compound & space group & system & method & remark & result \\
\hline
RuRhPt2 & I-4m2 & - & ML-DFT (r2SCAN) & - & elastic shear modulus 139 GPa \\
monolayer MoS2 on Cd(0001) & - & - & ML-r2SCAN+rVV10 with HSE06 band edges & this method failed a lab check & Schottky barrier Φ$_n$ 0.2 eV \\
CdPb$_2$O$_2$Cl$_2$ bilayer & - & - & ML-r2SCAN+rVV10 & this method failed a lab check & work of separation 0.36 J/m^2 \\
Mo2S3 on AlGaN2(10-10) & - & - & ML-DFT (r2SCAN) & - & interface energy E$_{int}$ 1.8 J/m^2 \\
NiFeP2O7 & P-1 & - & ML-r2SCAN+U & - & hole effective mass 39 m_e \\
melt-quenched amorphous Ge$_{26}$Ga$_{12}$Se$_{31}$Te$_{31}$ & - & - & ML-r2SCAN+D3 & a learned potential made the glass & formation energy -0.2 eV/atom \\
Er$_2$V$_7$GaRe$_3$Si$_5$ & R3m, rhombohedral & neutral Re-site vacancy (v$_{Re}$), under rhenium-rich conditions & ML-DFT (r2SCAN) & - & formation enthalpy 2.6 eV \\
NaCuZrS$_3$ & Pnma, orthorhombic & - & ML-hybrid DFT (HSE06) & - & estimated energy gap 1.3 eV \\
tetragonal Cu$_2$HgSiTe$_4$(001)/monoclinic Ga$_2$O$_3$(100) & - & - & ML-r2SCAN+rVV10 & this method failed a lab check & work of separation 0.4 J/m^2 \\
KTaO$_3$/PbHfO$_3$ heterojunction, (001) orientation, at the in-plane lattice constant of SrSnO$_3$ & - & - & an ML model of a dielectric-dependent hybrid + SOC & this method failed a lab check & conduction band offset (PbHfO$_3$ relative to KTaO$_3$) 0.5 eV \\
tin & I4$_1$/amd, tetragonal & isolated Ta impurity & ML-DFT (r2SCAN) & - & enthalpy of dissolution of the solute from its elemental form 2.2 eV \\
YAg$_3$OCl$_4$ & P4/n, tetragonal & - & ML-DFT (r2SCAN) & - & compression modulus 43 GPa \\
Rb$_2$Cr$_4$O$_7$ (11$\bar{1}$) surface & P2$_1$/m, monoclinic & - & ML-DFT (r2SCAN) & - & VBM depth below vacuum 2.6 eV \\
ordered BeSn$_{0.5}$Si$_{0.5}$As$_2$ & I$\bar{4}$, tetragonal & substitutional Al on the Sn site (Al$_{Sn}$) & ML-r2SCAN with HSE06 band edges & further charges may be stable & (0/−) level relative to the valence band maximum 0.0 eV \\
Fe$_2$Rh$_2$H & Cmce, orthorhombic & - & ML-DFT (r2SCAN) & - & estimated energy gap 0.0 eV \\
Pb$_2$TiSi$_2$O$_8$ & P4bm, tetragonal & - & ML-DFT (r2SCAN) & - & estimated energy gap 3.6 eV \\